| compound | symmetry | theory | ΔH_f [eV atom⁻¹] |
|---|---|---|---|
| tetragonal Be₄Te₃Se | I-42m, no. 121 | ML-HSE06 | -0.59 |
| tetragonal Mn₁₂B₄Ag₃ | P4₂/mmc, no. 131 | ML-r2SCAN | -0.09 |